Estimates from a network trained on simulations (not calculations).

Cu3Au(111) on ZrSi(210) by ML-r2SCAN+rVV10 (remark: this method failed a lab check) => reversible work per unit area to separate the interface into two free surfaces 2.8 J m-2
amorphous Ga0.53Al0.47OxNy (N/(N+O) = 0.39) by ML-HSE06 (remark: a learned potential made the glass) => estimated Eg including tail states 3.4 eV
TaPd2 on InGaP2(001) by ML-r2SCAN with HSE06 band edges (remark: this method failed a lab check) => electron injection barrier 0.8 eV
Ni3Sr on amorphous HfO2 by ML-r2SCAN (remark: a learned potential made the glass; this method failed a lab check) => EWF 3.4 eV
amorphous Al38Si37Y25 oxynitride with 25% N by ML-r2SCAN (remark: a learned potential made the glass) => estimated Eg including tail states 3.5 eV
Ag7SeAs3 in Cm, No. 8 by ML-r2SCAN => ħω_p 2.8 eV
CuTiO2 in Cmcm, No. 63 by ML-r2SCAN => formation energy from the elements -2.3 eV per atom
amorphous Hf82Y13La5 oxide by ML-r2SCAN+rVV10 (remark: a learned potential made the glass) => volumetric mass density 8.8 g cm⁻³
amorphous Ga0.81Y0.14Al0.05O1.5 by ML-r2SCAN (remark: a learned potential made the glass) => formation energy -2.5 eV per atom
Ge2TiO6 in P321 by ML-r2SCAN => bulk elastic modulus 165 GPa
SrPdO3 in P6_3mc, No. 186 by ML-DD-r2SCANH with spin-orbit coupling => estimated energy gap 3.7 eV
Ru(0001) on Ti-terminated CaTiO3(010) by ML-r2SCAN+rVV10 with HSE06 band edges => electron injection barrier 0.6 eV
Cu15Zn8InGe8S32 in P-4, No. 81 by ML-r2SCAN+rVV10 => shear modulus 36 GPa
BaCaGaPN4 in I-4 by ML-HSE06 => estimated energy gap 4.1 eV
Na6MgO4 in Cm, interstitial O by ML-r2SCAN with HSE06 band edges (remark: further charges may be stable) => (+/0) thermodynamic transition level above the valence band edge 0.5 eV
ZnPt2(110) surface in P2_1, No. 4 by ML-r2SCAN => work function Φ 5.0 eV
TbZnFe11P7 in P-4, No. 81 by ML-r2SCAN => shear modulus 76 GPa
C4H12BN in R-3m, No. 166 by ML-r2SCAN+rVV10 => me* 1.1 m_e
amorphous Co15Ni81P4 by ML-r2SCAN (remark: a learned potential made the glass) => volumetric mass density 8.8 g cm⁻³
P213 PtAl(100) on P63/mcm Sc5Ge3(10-10) by ML-r2SCAN+rVV10 (remark: this method failed a lab check) => work per unit area to separate the interface into two free surfaces 3.0 J m-2
amorphous S41Si11Te48 by ML-r2SCAN+rVV10 (remark: a learned potential made the glass) => volumetric mass density 4.1 g cm⁻³
ZrS2(0001)/trigonal SiO2(01-11) heterojunction, coincidence cell 2 by ML-r2SCAN+rVV10 with HSE06 band edges => hole barrier from ZrS2 into SiO2 3.0 eV
Hf4PdAu in P4/mmm, No. 123 by ML-r2SCAN => ħω_p 3.8 eV
K(110) on HfO2(110) (polar orthorhombic hafnia structure) by ML-r2SCAN+rVV10 (remark: this method failed a lab check) => reversible work per unit area to separate the interface into two free surfaces 0.8 J m-2